Estimates, from a fitted model

Each compound, then its ML-estimated lattice constant [Å]
P4/mmm RbBa2Nb3O10 is 3.999
F-43m AgAlS4Zn2 is 5.545
P4/nmm Pd2Cd2Y is 4.708
R-3 ScBr3 is 6.56
F-43m YAsPd is 6.250
Fd-3m CuHf1.42Fe0.58S4 is 10.34
I4/mmm CaCu6.4Hg5.6 is 8.00
P-62m InAsPt is 7.55